Formula	Symmetry	System	Functional	Result
FGe4N8NaSr4	No. 104	(110) face	ML-r2SCAN meta-GGA	predicted energy gap at the surface 1.60 eV
copper bismuth selenide Cu2Bi4Se	No. 166	-	ML-r2SCAN+rVV10	cohesive energy (E_coh) 2.99 eV per atom